{"compound": "K(110) on N-ended Ti3AlN(001) (antiperovskite structure)", "method": "ML-r2SCAN+rVV10", "remark": "this method failed a lab check", "interfacial work of separation [J m⁻²]": 0.75}